These calculated values have been blurred a little, so none is exact

## monoclinic HfO2 in P21/c, Sc on Hf's site next to interstitial Li
approximate HSE06 results
+1/0 level, VBM-referenced: -0.06 eV

## cubic CaF2, interstitial H atom paired with La at a site normally held by Ca at nearest-neighbour distance
approximate HSE06 results
remark: the host may rearrange around La_Ca–H_i(-1)
transition level above valence band (0/-1): 8.88 eV

## α-Al2O3, 1NN complex of a single Zr atom replacing Al with substitutional Zn on the Al site
approximate HSE06 results
+1/0 charge-state transition energy above the VBM: 0.6 eV

## α-quartz SiO2 in P3221, Hf on Si's site next to interstitial Na
approximate HSE06 results
remark: the host may rearrange around Hf_Si–Na_i(-1)
location of ε(+1/-1) above the valence band edge: 5.99 eV